Estimates for ideal, clean interfaces

[ML-estimated r2SCAN+rVV10] cubic Bi2Ir2O7(100) deposited on tetragonal Hf3Ge2(100): work of separation = 5.31 J/m²
[ML-estimated r2SCAN+rVV10] P-3m1 CaMg2N2(0001) on I41/amd YPO4(100): work of separation = 1.03 J/m²
[ML-estimated r2SCAN+rVV10] cubic YbIn(110) deposited on monoclinic GdNbO4(010) (remark: this method failed a lab check: work of separation): work of separation = 1.07 J/m²
[ML-estimated r2SCAN+rVV10] tetragonal MgF2(110) deposited on cubic MnO(100): work of separation = 0.87 J/m²
[ML-estimated r2SCAN+rVV10] W(110) (Im-3m) deposited on orthorhombic Cu3Ge(001): work of separation = 3.66 J/m²
[ML-estimated r2SCAN+rVV10] cubic Ir(100) deposited on tetragonal Cu2WS4(001) (remark: this method failed a lab check: work of separation): work of separation = 1.95 J/m²
[ML-estimated r2SCAN+rVV10] cubic HfMo2(110) deposited on cubic Ir(100): work of separation = 6.08 J/m²
[ML-estimated r2SCAN+rVV10] Im-3m Mo(100) on Pnma HfSi(210): work of separation = 3.91 J/m²
[ML-estimated r2SCAN+rVV10] P42/mnm MoO2(100) on Im-3m Li(100): work of separation = 1.87 J/m²
[ML-estimated r2SCAN+rVV10] BN(0001) (layered boron nitride type) covered by Ru(0001) (remark: this method failed its lab check): work of separation = 0.55 J/m²
[ML-estimated r2SCAN+rVV10] rock salt-structured NaF(001) covered by Na(110) (remark: this method failed a lab check: a work of adhesion's change between two substrates): work of separation = 0.22 J/m²
[ML-estimated r2SCAN+rVV10] Tl(0001) on TaN-ended Ta2N(−12−11) (ε-Fe2N structure) (remark: this method has passed no lab check, and failed one on pairs that react): work of separation = 1.67 J/m²
[ML-estimated r2SCAN+rVV10] La(001) on B-ended MgB2(0001) (aluminium diboride structure) (remark: this method has passed no lab check, and failed one on pairs that react): work of separation = 4.25 J/m²
[ML-estimated r2SCAN+rVV10] cubic RuAl(110) deposited on rhombohedral ZnTiO3(10-14) (remark: this method failed a lab check: work of separation): work of separation = 1.75 J/m²
[ML-estimated r2SCAN+rVV10] P6/mmm ScB2(10-11) on Fm-3m CaF2(110) (remark: this method failed a lab check: work of separation): work of separation = 0.82 J/m²
[ML-estimated r2SCAN+rVV10] orthorhombic NiSb2(010) deposited on cubic GaSb(110) (remark: this method failed a lab check: work of separation): work of separation = 0.76 J/m²